These calculated values have been blurred a little, so none is exact.

Using approximate HSE06 hybrid DFT, we find that the pairing energy for neutral defects (energy cost of separating the pair) for a Zr substitutional on In next to a F substitutional on O in bixbyite indium sesquioxide is -0.5 eV.
The value we adopt for the approximate r²SCAN+rVV10 with HSE06 band edges valence band lineup (Bi$_{2}$Se$_{3}$ measured from MgAl$_{2}$Se$_{4}$) of MgAl2Se4 on Bi2Se3 (remark: unreliable, as it has next to no gap; this method failed a lab check: barrier for holes) is about -1.2 eV.
For Ga on Si's site next to a vacancy of Si in diamond cubic Si (Fd-3m), the lowest energy found at a separation of 4.52 Å relative to the nearest-neighbor pair (charge state -1) at the approximate r2SCAN meta-GGA level of theory is 1.00 eV.
With exchange and correlation described by approximate r2SCAN meta-GGA, the lowest energy found at a separation of 4.5 Å relative to the nearest-neighbor pair (charge state -2) for a Be substitutional on Ga next to a Be substitutional on Ga in wurtzite gallium(III) nitride (P6$_{3}$mc) is about -0.4 eV.
With exchange and correlation described by approximate HSE06 hybrid DFT, the migration energy barrier along the [0 0 1] direction for Fe migration by the interstitial mechanism in SiO2 (P3221, α-quartz, charge +2, unpaired electrons: 4) is about 0.1 eV.
Applied to a ZrSeS/bismuth telluride van der Waals heterostructure (remark: this method failed a lab check: barrier for holes), approximate r²SCAN+rVV10 with HSE06 band edges gives the valence band lineup (Bi$_{2}$Te$_{3}$ measured from ZrSeS) as about 0.49 eV.
Turning to a native Ga interstitial next to a Zn substitutional on Ga in wurtzite gallium(III) nitride (P6$_{3}$mc) (remark: Zn_Ga–Ga_i(0) has rearranged away from the named sites), the approximate HSE06 hybrid DFT pairing energy for n-type limit, E$_{F}$ = E$_{c}$ (energy cost of separating the pair) amounts to 0.82 eV.
Checked the approximate HSE06 with spin–orbit coupling conduction band lineup (Al$_{0.6875}$Ga$_{0.3125}$As$_{0.5625}$P$_{0.4375}$ measured from In$_{0.625}$Al$_{0.375}$P) for In0.625Al0.375P/Al0.6875Ga0.3125As0.5625P0.4375 on GaAs(001) and got about -0.02 eV.
Modelling substitutional Sn next to substitutional In in alpha-germanium with approximate HSE06 hybrid DFT, one finds that the pairing energy for neutral defects (energy cost of separating the pair) is -0.14 eV.
Within approximate HSE06 with spin–orbit coupling, the valence band lineup (In$_{0.3125}$Ga$_{0.6875}$Sb measured from Hg$_{0.0625}$Mg$_{0.9375}$Se) for In0.3125Ga0.6875Sb/Hg0.0625Mg0.9375Se on InAs(110) comes to 2.5 eV.
